Learned estimates of DFT results for real and hypothetical materials

When ScCu2 (Fd-3m) is calculated with ML-PBEsol, the shear modulus is 50 GPa. When amorphous As0.15Sb0.15Se0.7 is calculated with an ML model of a learned potential, the density is 4.66 g/cm³. When Ru2CoLa8 (C2/m) is calculated with ML-r2SCAN, the plasma frequency is 2.24 eV. When the BiLu0.25Al0.75O3/K0.5Ag0.5Nb0.75Sb0.25O3 interface (substrate: K0.5Ag0.5TaO3(001)) is calculated with an ML model of a dielectric-dependent hybrid + spin-orbit coupling (remark: this method failed a lab check), the hole barrier from the first layer into the second is 0.37 eV. When Li substituting for Be in ZnBeSi2As4 (I-4) is calculated with ML-r2SCAN with HSE06 band edges (remark: further charges may be stable), the transition level above valence band (0/-1) is 0.04 eV. When Tm substituting for Ag in InHg2AgS4 (Pmn2_1) (at the chemical potential limit most favorable to the defect) is calculated with ML-r2SCAN with HSE06 band edges (remark: further charges may be stable), the formation energy with Fermi level in mid gap is 0.39 eV. We ran ML-r2SCAN+rVV10 on amorphous Ge46Si27B27 oxide (remark: a learned potential made the glass) and found that its density is 2.85 g/cm³. We ran ML-r2SCAN on the (100) surface of La3Tl2 (P42/mnm) and found that its work function is 2.98 eV. We ran ML-r2SCAN on PdSn4 on BAs(001) and found that its interface energy is 0.59 J/m². We ran ML-r2SCAN on Zr in Ni at 500 K and found that its free energy of segregation to grain boundaries is -1.15 eV. We ran ML-r2SCAN on the (30-1) surface of Ce10Ni15B20Ir9Ru6 (C2) and found that its surface energy is 2.07 J/m². When 4H-SiC covered by amorphous Tb0.6La0.4O1.5 is calculated with ML-r2SCAN with hybrid band edges (remark: a learned potential made the glass; this method failed a lab check; 4f levels left out), the electron barrier is -0.12 eV. We ran ML-r2SCAN and HSE06 on BaCrSeO6 (C2) and found that its static dielectric constant is 13.3. When CuAl2Sn2P5 (P1) is calculated with ML-r2SCAN+rVV10, the bulk modulus is 83 GPa. We ran ML-r2SCAN on W7Te2S12 (Cm) (calculated at 300 K) and found that its isotopically pure lattice thermal conductivity is 48 W/(m K). We ran ML-r2SCAN+rVV10 on Sr6Si2OS (Cm) and found that its bulk modulus is 40.2 GPa.